At the ML-DFT-r2SCAN level, Mo2ZrSn (space group Pnma) shows an estimated band gap of 0.00 eV.
At the ML-DFT-r2SCAN level, the (110) surface of Sc3Ir2Au2 (space group I4/mmm) shows an electron work function of 4.12 eV.
At the ML-r²SCAN with HSE06 band edges level, Zr2Ag on AlGaN2(000-1) (remark: this method failed a lab check) shows an electron Schottky barrier of 1.14 eV.
At the ML-r²SCAN+rVV10 with HSE06 band edges level, C2/c CaAl<sub>4</sub>O<sub>7</sub> (110) deposited on C2/c LiTa<sub>3</sub>O<sub>8</sub> (11-1) shows a VBO (film − the substrate) of 0.39 eV.
At the ML-DFT-r2SCAN level, PdGe on a c-BN (110) substrate shows an interface energy E<sub>int</sub> of 3.90 J m-2.
At the ML-DFT-r2SCAN level, Cr<sub>5</sub>IrSe<sub>4</sub> (space group I4/mmm) shows an ω<sub>p</sub> of 2.53 eV.
According to an ML model of a learned potential, a-(SiO<sub>2</sub>)<sub>0.851</sub>(La<sub>2</sub>O<sub>3</sub>)<sub>0.109</sub>(Al<sub>2</sub>O<sub>3</sub>)<sub>0.04</sub> has a dens. of 3.04 g/cc.
According to ML-r²SCAN+rVV10, amorphous Al48Si15Sn12S25 (remark: a learned potential made the glass) has a tensile modulus of 70 GPa.
According to an ML model of the study of adsorption in HSE06 (starting from r²SCAN's structures), the (100) surface of HfSnO4 (space group I-4m2) has a F adsorption energy (HSE06) of 1.47 eV.
At the ML-DFT-HSE06 level, NaAgSiF<sub>6</sub> (space group P2<sub>1</sub>2<sub>1</sub>2) shows an electronic contribution to the dielectric constant of 1.99.
At the ML-DFT-r2SCAN level, KY2BiAl2Ti2O12 (space group Cm, No. 8) shows a high-frequency dielectric constant ε<sub>∞</sub> (r2SCAN) of 4.81.
At the ML-DFT-r2SCAN level, Mg<sub>5</sub>Pt<sub>3</sub> (space group P6<sub>3</sub>/mcm) shows a rigidity modulus of 37.2 GPa.
According to ML-DFT-r2SCAN, Ag4S3Se4 (space group P-1) has a rigidity modulus of 9.7 GPa.
At the ML model of a dielectric-dependent hybrid + spin-orbit coupling level, BaGeO<sub>3</sub>/NaTaO<sub>3</sub> on a (001) GdScO<sub>3</sub> substrate (remark: this method failed a lab check) shows a VBO (first layer − the second layer) of 0.38 eV.
According to ML-DFT-r2SCAN, the crystalline VWN<sub>2</sub>–amorphous Al<sub>2</sub>O<sub>3</sub> interface (remark: a learned potential made the glass) has a rigid work of separation of 1.59 J m-2.
According to ML-DFT-r2SCAN, SrPd<sub>4</sub>P<sub>6</sub> (space group C2/c) has a directionally averaged lattice thermal conductivity κ<sub>l</sub> at room temperature for a monoisotopic composition (Peierls–Boltzmann equation, r2SCAN) of 9.8 W/m·K.